# Estimates from a network trained on simulations

crystal; space group; case; functional; remark; result
a-La0.9Ga0.1O1.5/GaN interface; -; -; ML-r²SCAN with hybrid band edges; "a learned potential made the glass; this method failed a lab check"; ΔEc (La0.9Ga0.1O1.5 relative to GaN) 1.70 eV
Pd2CoAs6; Pbca; -; ML-r2SCAN; -; bulk resistivity at room temperature 45.2 μΩ-cm
a-HfSiO4 covered by crystalline Zr; -; -; ML-r2SCAN; "a learned potential made the glass; this method failed a lab check"; gate electrode EWF 3.91 eV
BaGe2P2; P42mc; N on P's site, in the growth that favours it most; ML-r²SCAN with HSE06 band edges; further charges may be stable; defect formation enthalpy with the Fermi energy at midgap 1.70 eV